| Formula | Method | Remark | Result |
|---|---|---|---|
| Sn(100)/1L-HfS2 junction | ML-r2SCAN+rVV10 with HSE06 band edges | this method failed a lab check | barrier height Φ_Bn 0.28 eV |
| a-Al0.47Hf0.28La0.16Ti0.09O1.685 | ML-r2SCAN+rVV10 | a learned potential made the glass | Young's modulus E 127 GPa |
| Cr(110) bonded to Ga2O3(100) (β-gallia structure) | ML-r2SCAN+rVV10 with HSE06 band edges | - | barrier height Φ_Bn 0.16 eV |
| AuIn2(111)/1L-PtTe2 junction | ML-r2SCAN+rVV10 | - | work of adhesion W_adh for rigid separation 0.62 J m⁻² |